Estimates, from a fitted model

Each compound, then its ML-estimated thermal conductivity λ [W/(m K)]
GePdY (F-43m, no. 216): 13
Eu3Sb2S4F4 (I4/mmm): 2.4
YbPSe4: 1.5
Cd2NdSb5Si2: 1.5
CuBSeO: 3.1
As2CaSn: 2.6
chlorine pentafluoride: 1.1
Ba3Tl14: 15
ZnCr2Te4: 2.2
Ir2Se5Zr: 3.2
Ag3F6HgK: 0.57
Ge2NaNiO11Y2: 2.7
Pd3Sb4Ta3: 3.5
Si3Sb4: 5.9
V2Fe1.43Ni1.57O8 (Cmce, no. 64): 4.3
Zr0.74Ti0.26CoSb: 12
Bi2Br6O15Pr6W2: 1.0
RbGaTe2: 1.2
BiO3Rh: 3.8
AgCsTe: 0.75
KSe2Sm: 2.5
GdNb3O18ScV3: 2.2
As3Li2Si3: 7.3
Cd0.72Cu0.28S: 3.9
Er2NiO4: 3.1
Cs0.75Rb0.25Br: 0.71
cadmium germanium nitride: 21
LaORbS: 2.0
CsAlSe2: 1.0
lanthanum gallium garnet (Ia-3d, no. 230): 6.1
Cs4Bi2SbI6F7: 0.32
Cs4GeO3: 0.72